However they are worded, all statements below give machine-learned estimates of the named method's results, not calculations or measurements. Some random noise has been added.

Q: What is the ML-estimated HSE06 defect-defect binding energy for a complex of the Mn_i defect and a substitutional Ca atom at nearest-neighbour separation in silicon (remark: all defects neutral)? A: 2.34 eV.
The short answer is that the ML-estimated HSE06 defect binding energy (pair and separate parts all uncharged, positive means bound) for the nearest-neighbour configuration of Cu occupying one Si site and interstitial H in SiGe is 1.8 eV.
The ML-estimated HSE06 functional places the neutral binding energy (referenced to the two isolated neutral defects, positive if pairing is favoured) for the C-on-Ge substitution as a nearest neighbour of an interstitial Na atom in germanium at about 0.4 eV.
For a defect pair in SiGe (F-43m) with substitutional Ca on the Si site next to an extra vanadium atom between lattice sites, ML-estimated HSE06 gives the binding energy (drop in energy from two distant neutral defects to one neutral pair) as 2.28 eV.
For the nearest-neighbour pair of one B atom in place of a host Ge atom and a single Ta interstitial in SiGe, the binding energy (cost of moving the two defects far apart, all species neutral) at the ML-estimated HSE06 level of theory is 1.3 eV.
Based on ML-estimated HSE06, the pair binding energy for Ni on the Si sublattice and the Cr_Si substitutional defect in adjacent positions in the silicon lattice (remark: all defects neutral) is estimated at 1.2 eV.
In the case of Ge containing Ti on the Ge sublattice and the Cl_i defect as nearest neighbours, the neutral-pair binding energy (positive when the pair is more stable than its separate neutral parts) from ML-estimated HSE06 is 1.2 eV.
With the ML-estimated HSE06 functional, the pair stabilization energy (energy saved by combining two neutral defects into a neutral complex) for a complex of the Nb_i defect and Sc substituting for Si at nearest-neighbour separation in silicon works out to 2.4 eV.
We report the ML-estimated HSE06 defect-pair binding energy for a pair of adjacent defects in SiGe, ordered as zinc blende (the real alloy is random) comprising one C atom in place of a host Ge atom and one Zn atom in an interstitial position (remark: all defects neutral) as 0.6 eV.
With exchange and correlation described by ML-estimated HSE06, the binding energy (separated minus paired, all defects neutral) for one Ta atom in place of a host Si atom paired with an interstitial Sc atom at nearest-neighbour distance in SiGe (F-43m) is 2.3 eV.
Based on ML-estimated HSE06, the interstitial trapping energy for an extra Hf atom between lattice sites bound to a complex of one vacancy and two Si on adjoining lattice sites in Ge (remark: all defects neutral) is estimated at 3.3 eV.
The ML-estimated HSE06 prediction for the pair binding strength (energy by which the neutral pair lies below its separate neutral constituents) of the first-neighbour pair formed by one Hf atom in an interstitial position and Co at a site normally held by Si in SiGe, ordered as zinc blende (the real alloy is random) is 2.7 eV.
For the defect-pair binding energy (all species neutral, positive for attraction) of an interstitial Pd atom in the first coordination shell of one vanadium atom in place of a host Si atom in SiGe (F-43m), ML-estimated HSE06 yields about 1.0 eV.
With ML-estimated HSE06, the pair binding energy for the Ta interstitial and the Bi_Si substitutional defect side by side in silicon (remark: all defects neutral) is 0.6 eV.
The short answer is that the ML-estimated HSE06 binding energy (cost of moving the two defects far apart, all species neutral) for Mg at a site normally held by Si paired with Br substituting for Ge at nearest-neighbour distance in SiGe (F-43m) is about 3.06 eV.
For the total complex binding energy (summed formation energies of the neutral constituents minus that of the neutral cluster) of the AsBeV complex in germanium, ML-estimated HSE06 yields 1.77 eV.
In this work, the neutral complex binding energy for the first-neighbour pair formed by one Au atom in an interstitial position and interstitial Ag in Si at the ML-estimated HSE06 level is 1.2 eV.
